A fitted model's guesses (not simulated directly)

| formula | symmetry | method | remark | result |
|---|---|---|---|---|
| cubic HfFeRhAl | F-43m | ML-r2SCAN meta-GGA | - | effective mass of holes 0.312 m₀ |
| amorphous silicon-sulfur (44 at.% Si and 56 at.% S) | - | ML-r2SCAN+rVV10 | a learned potential made the glass | modulus of elasticity 21.6 GPa |